Estimates for ideal, clean interfaces

compound	method	remark	result
I4/mcm W2B(211) on P63/mmc Ti2GaC(0001)	ML-r²SCAN+rVV10	-	work of interfacial separation 5.5 J m-2
CuRhO2(10-14) (R-3m) on ScNiBi(110) (F-43m)	ML-r²SCAN+rVV10	-	work of interfacial separation 2.56 J m-2
Ti2GaC(0001) (P63/mmc) on YSi2(11-20) (P6/mmm)	ML-r²SCAN+rVV10	-	work of interfacial separation 3.25 J m-2
FeCo(110) (Pm-3m) on OsP2(010) (Pnnm)	ML-r²SCAN+rVV10	this method failed a lab check: work of separation	work of interfacial separation 3.68 J m-2
In(101)/WB(112)	ML-r²SCAN+rVV10	this method has passed no lab check, and failed one on pairs that react	work of separation (WoS) 1.87 J m-2
Im-3m V(110) on C2/m NbSb2(20-1)	ML-r²SCAN+rVV10	-	work of interfacial separation 3.18 J m-2
LuIr2(100) (Fd-3m) on Zr3Si(110) (P42/n)	ML-r²SCAN+rVV10	-	work of interfacial separation 4.4 J m-2
RuAl(111) (Pm-3m) on ScPt3(111) (Pm-3m)	ML-r²SCAN+rVV10	-	work of interfacial separation 3.97 J m-2